Surrogate-model predictions

orthorhombic YGe3(010) grown on tetragonal Cu2HgSiTe4(001); ML-r²SCAN+rVV10 (remark: this method failed a lab check: work of separation); separation work: 1.73 J/m²